A fitted model's guesses:

Calculations on Mg(MoO)2(PO4)2 (space group Fdd2) with ML-r²SCAN+U (remark: without LO-TO splitting) yield an ω_max(Γ) of 1126 cm⁻¹. Calculations on Ba3CdSb2O9 (space group P-3m1) with ML-r²SCAN+U (remark: without LO-TO splitting) yield an ω_max(Γ) of 748 cm⁻¹. Calculations on hexagonal ScKS₂ (space group P6₃/mmc) with ML-DFT-r2SCAN (remark: without LO-TO splitting) yield an ω_max(Γ) of 350 cm⁻¹. With ML-DFT-r2SCAN, we obtain for tetragonal KTlC₄N₄ (space group I4₁/a) (remark: without LO-TO splitting) an ω_max(Γ) of 2261 cm⁻¹.